Estimated by a model fitted to DFT

4H-carborundum, migration of the Cr_Si–V_Si pair, 2- charge state / surrogate DFT-r2SCAN / migration barrier: 3.83 eV
wurtzite gallium(III) nitride, migration of the Fe_Ga–V_Ga pair, 2- charge state / surrogate DFT-HSE06 / migration barrier: 2.27 eV
SiGe (F-43m), vanadium migration by the interstitial mechanism, ordered zinc-blende, charge 0 / surrogate DFT-r2SCAN / migration barrier: 1.44 eV
zinc-blende ZnTe, migration of the Be_Zn–V_Zn pair, 2- charge state / ML-DFT-r2SCAN / migration barrier: 1.46 eV
rutile germanium oxide, interstitial P (P_i) diffusion, 1- charge state / estimated DFT-HSE06 / migration barrier: 1.23 eV
CdTe (F-43m), Cr migration by the interstitial mechanism, zinc-blende, charge +3 / ML-predicted DFT-r2SCAN / migration barrier: 0.92 eV
zinc-blende boron monoarsenide, migration of the Ca_B–V_B pair, 4- charge state / surrogate DFT-r2SCAN / migration barrier: 3.76 eV
zinc-blende ZnSe, interstitial Pd (Pd_i) diffusion, 1+ charge state / ML-predicted DFT-r2SCAN / migration barrier: 0.26 eV
orthorhombic disilicon dinitride oxide, interstitial Mg (Mg_i) diffusion, neutral charge state / ML-predicted DFT-HSE06 / migration barrier: 0.7 eV
wurtzite beryllia, interstitial Nb (Nb_i) diffusion, 2+ charge state / estimated DFT-r2SCAN / migration barrier: 1.71 eV
monoclinic hafnium dioxide, interstitial Fe (Fe_i) diffusion, 3+ charge state / estimated DFT-r2SCAN / migration barrier: 3.29 eV
InP (F-43m), W migration by the interstitial mechanism, zinc-blende, charge 0 / surrogate DFT-HSE06 / migration barrier: 1.21 eV